| Crystal | Symmetry | Functional | SOC-corrected cohesive energy [eV per atom] |
|---|---|---|---|
| orthorhombic BaSn<sub>3</sub>B | Cmcm, no. 63 | ML-r²SCAN | 3.72 |
| monoclinic Mg<sub>3</sub>HfAs<sub>3</sub> | P2<sub>1</sub>/c, no. 14 | ML-r²SCAN+rVV10 | 3.75 |
| tetragonal Ga<sub>4</sub>PbBi<sub>3</sub> | I4/mcm, no. 140 | ML-r²SCAN+rVV10 | 2.37 |
| rhombohedral La<sub>2</sub>MgRu<sub>3</sub> | R-3m, no. 166 | ML-r²SCAN | 4.77 |
| Ti2Rh9Pt | P4/mmm | ML-r²SCAN | 5.63 |
| hexagonal Mg<sub>3</sub>Ru<sub>2</sub>CuP<sub>3</sub> | P-62m, no. 189 | ML-r²SCAN | 4.07 |
| monoclinic Ba<sub>3</sub>SrMg | C2/m, no. 12 | ML-r²SCAN | 1.94 |
| orthorhombic Hf<sub>3</sub>Sc<sub>3</sub>Ga<sub>6</sub>Ir<sub>5</sub>Au | Pnnm, no. 58 | ML-r²SCAN | 5.47 |
| monoclinic Ba<sub>2</sub>Pt<sub>2</sub>Al | C2/c, no. 15 | ML-r²SCAN | 4.42 |
| Sr3In5AgRh6Au12 | Imm2 | ML-r²SCAN | 3.88 |
| monoclinic Y<sub>2</sub>Ta<sub>4</sub>In<sub>3</sub>C<sub>3</sub> | C2/c, no. 15 | ML-r²SCAN | 6.30 |
| tetragonal LiCeB<sub>10</sub> | P-42<sub>1</sub>m, no. 113 | ML-r²SCAN | 6.08 |
| monoclinic Ba<sub>2</sub>Au<sub>2</sub>In<sub>3</sub> | C2/m, no. 12 | ML-r²SCAN | 3.16 |
| monoclinic Ca<sub>2</sub>GaHg<sub>3</sub>Ge<sub>2</sub>Pd<sub>3</sub> | C2/m, no. 12 | ML-r²SCAN | 3.05 |
| orthorhombic PdIrGa<sub>4</sub> | Cmcm, no. 63 | ML-r²SCAN | 4.02 |
| orthorhombic Ca<sub>2</sub>PdTe | Cmcm, no. 63 | ML-r²SCAN | 3.79 |
| NiIr2S4 | Pnma | ML-r²SCAN | 4.63 |
| tetragonal HfTa<sub>2</sub>Mn<sub>3</sub> | P4/mmm, no. 123 | ML-r²SCAN | 5.21 |
| trigonal ordered GaSb<sub>0.5</sub>As<sub>1.5</sub> | P3<sub>1</sub>, no. 144 | ML-r²SCAN+rVV10 | 3.23 |
| tetragonal YPt<sub>9</sub>Pd<sub>2</sub> | P4/mmm, no. 123 | ML-r²SCAN | 5.26 |
| BiO6PtV | P42nm | ML-r²SCAN | 4.56 |
| tetragonal YbCu<sub>2</sub>Ge<sub>2</sub> | I4/mmm, no. 139 | ML-r²SCAN | 3.98 |
| tetragonal Ni<sub>6</sub>SiBi<sub>2</sub> | I-42m, no. 121 | ML-r²SCAN | 3.95 |
| orthorhombic Ni<sub>9</sub>Ag<sub>2</sub>Mo<sub>2</sub>Pd<sub>3</sub> | Pmm2, no. 25 | ML-r²SCAN | 4.40 |
| monoclinic InZrSnO<sub>5</sub> | P2<sub>1</sub>/c, no. 14 | ML-r²SCAN | 5.56 |
| tetragonal La<sub>2</sub>Rh<sub>4</sub>InSi<sub>3</sub> | P-4m2, no. 115 | ML-r²SCAN | 5.48 |
| La3TiSn3 | C2/m | ML-r²SCAN | 4.39 |
| tetragonal Na<sub>2</sub>LaY<sub>7</sub>O<sub>5</sub>F<sub>16</sub> | I-4m2, no. 119 | ML-r²SCAN | 6.16 |
| rhombohedral HfZr<sub>2</sub>Se<sub>3</sub>S<sub>3</sub> | R-3m, no. 166 | ML-r²SCAN+rVV10 | 5.60 |
| trigonal Sr<sub>2</sub>Mg<sub>17</sub>NiBiSb | P31m, no. 157 | ML-r²SCAN+rVV10 | 2.13 |
| rhombohedral Lu<sub>2</sub>Fe<sub>2</sub>C | R-3m, no. 166 | ML-r²SCAN | 5.26 |
| cubic AuBiMg | P2<sub>1</sub>3, no. 198 | ML-r²SCAN | 2.61 |